Machine-learning estimates, not calculations

With ML-estimated r²SCAN+rVV10, we obtain for fcc copper (100) grown on L12 CuAu3 (111) a work of separation of 2.98 J/m².

Calculations on Cmcm NiB(010) on Cmcm Sr3Sn2O7(100) with ML-estimated r²SCAN+rVV10 (remark: this method failed a lab check: work of separation) yield a work of separation of 0.8 J/m².

Calculations on P21/m TaSe3(001) on I4/mmm Tb2O2Te(103) with ML-estimated r²SCAN+rVV10 (remark: this method failed a lab check: work of separation) yield a work of separation of 0.64 J/m².

With ML-estimated r²SCAN+rVV10, we obtain for Im-3m Fe(110) on Pn-3m Cu2O(110) (remark: this method failed a lab check: work of separation) a work of separation of 2.21 J/m².